A fitted model's guesses for real and hypothetical materials (not calculations):

BiSbO$_3$ in No. 148
functional: ML-r²SCAN and r²SCAN+rVV10
static dielectric constant ε$_0$: 13.7

amorphous GaGeTeSe (atomic ratio Ga:Ge:Te:Se = 32:8:18:42)
functional: ML-r²SCAN+D3
remark: a learned potential made the glass
energy of formation per atom: -0.40 eV per atom

gadolinium sesquisulfide (Gd$_2$S$_3$) in No. 12
functional: ML-r²SCAN and r²SCAN+rVV10
static dielectric constant ε$_0$: 18.0

amorphous TiSiS (atomic ratio Ti:Si:S = 54:8:38)
functional: ML-r²SCAN+rVV10
remark: a learned potential made the glass
mass density (ρ): 4.05 g/cm³

LiGd(CO$_3$)$_2$ in No. 15
functional: ML-r²SCAN and HSE06
high-frequency dielectric constant: 2.79

amorphous Pb–Bi–Nb–W–O (15.1 at.% Pb, 14.7 at.% Bi, 4.6 at.% Nb, 4.2 at.% W and 61.4 at.% O)
functional: ML-r²SCAN+rVV10
remark: a learned potential made the glass
mass density (ρ): 7.76 g/cm³

Ba$_4$In$_2$Te$_2$S$_5$ in No. 127, antisite Te on the S sublattice
functional: ML-r²SCAN+rVV10 with HSE06 band edges
remark: further charges may be stable
trap level E$_t$ − E$_v$ (+1/0): 0.32 eV

Al(111) on top of TiO2-ended SrTiO$_3$(001) (cubic perovskite type)
functional: ML-r²SCAN+rVV10 with HSE06 band edges
Schottky barrier to the conduction band: 0.06 eV

amorphous PtNbB (atomic ratio Pt:Nb:B = 40:35:25, mass density 2.934 g cm⁻³)
functional: ML-r²SCAN+rVV10
remark: a learned potential made the glass
modulus of elasticity in tension: 261 GPa

P6/mmm TaB$_2$(10-11) covered by Fm-3m Pt(100), fit 2
functional: ML-r²SCAN+rVV10
remark: this method failed a lab check
work of separation W$_{sep}$: 4.46 J m⁻²

Ni(111) on top of BaWO$_4$(101) (scheelite type)
functional: ML-r²SCAN+rVV10 with HSE06 band edges
Schottky barrier to the conduction band: 2.50 eV

BaAl$_2$Sn$_2$(110) surface in No. 139
functional: ML-r²SCAN
workfunction: 3.57 eV

KPOF$_5$(010) surface in No. 2, from the bulk band edges
functional: ML-HSE06
ionization potential (IP): 8.93 eV

LaTlSb$_2$ in No. 186
functional: ML-r²SCAN+rVV10
α$_V$/3 at 300 K: 11.8 10⁻⁶/K

Na2CoSiO4 in Pmn21
functional: ML-r²SCAN+U
electron effective mass m*: 0.54 m0

CaCdGe in P-62m
functional: ML-r²SCAN
modulus of rigidity: 41.7 GPa

wurtzite-derived Zn$_3$WN$_4$
functional: ML-r²SCAN
bulk modulus K: 162 GPa

Ag$_3$Ta$_3$OS$_2$F$_{12}$ in No. 63
functional: ML-r²SCANh
static dielectric constant ε$_0$: 7.2

Sr2NiWO6 in Fm-3m, Ni and W on each other's sites, charge: 0
functional: ML-r²SCAN+U
antisite pair formation energy (nearby sites): 3.61 eV

Ba$_2$MnAlN$_3$ in No. 64
functional: ML-HSE06
high-frequency dielectric constant: 6.77

Na$_2$HgGaF$_7$ in No. 15, Hg–Ga exchange defect, charge: 0
functional: ML-r²SCAN
antisite pair formation energy (nearby sites): 1.18 eV

amorphous In45Hf22Y20Si13 oxide
functional: ML-r²SCAN
remark: a learned potential made the glass
zero-frequency dielectric constant: 15.8

SrBiO$_3$ in No. 148
functional: ML-r²SCAN
estimated E$_g$: 0.59 eV

iridium (Ir) in No. 225, Mn at infinite dilution
functional: ML-r²SCAN
heat of solution with respect to the pure elemental solute: -0.92 eV

V$_3$OsB$_4$ in No. 44
functional: ML-r²SCAN
estimated E$_g$: 0.00 eV

PtBi2 on Si(111)
functional: ML-r²SCAN with HSE06 band edges
remark: this method failed a lab check
Schottky barrier to the conduction band: 0.71 eV

Tl(0001) on top of KCl(001) (rock salt type)
functional: ML-r²SCAN+rVV10 with HSE06 band edges
Schottky barrier to the conduction band: 2.54 eV

BaCa$_2$S$_3$ in No. 164, interstitial Ag
functional: an ML model of the study of a defect (r²SCAN, against HSE06's band edges)
remark: further charges may be stable
defect formation energy (DFE) with E$_F$ at the center of the band gap, under defect-favoring growth conditions: 1.45 eV

Sr$_2$Zn$_2$In in No. 65
functional: ML-r²SCAN
plasma frequency ω$_p$: 4.81 eV

amorphous Si–Al–Y–Ti–O–N (25.5 at.% Si, 8.8 at.% Al, 2.3 at.% Y, 1.5 at.% Ti, 44.6 at.% O and 17.3 at.% N)
functional: ML-r²SCAN
remark: a learned potential made the glass
energy of formation per atom: -2.43 eV per atom

SiGe(100) covered by Au$_5$Sn
functional: ML-r²SCAN with HSE06 band edges
remark: this method failed a lab check
Schottky barrier to the conduction band: 0.81 eV

Ca3Zn2SnBi2O10 in C2
functional: ML-HSE06
static dielectric constant ε$_0$: 19.6